Estimated by a model fitted to DFT

monoclinic hafnium oxide, Cd-Ni pair (Cd$_{Hf}$–Ni$_{i}$); ML-predicted HSE06; association energy for Fermi level at the host's own trapped hole's level (positive if bound): 0.17 eV